Machine-learning estimates for possibly hypothetical materials (not first-principles results).

1. GaFeCu2S4(2 1 1) slab [I-42m]: ML-r2SCAN+rVV10 surface energy γ 0.79 J m⁻²
2. Hf(0001) on an YAlO3(010) substrate: ML-r2SCAN+rVV10 with HSE06 band edges E_c − E_F at the interface 3.15 eV
3. In2Sc7Pu7I24 [R-3m]: ML-r2SCAN+rVV10 predicted band gap 0.00 eV
4. Ti3Si3Mo21Pt [P3m1]: ML-r2SCAN predicted band gap 0.00 eV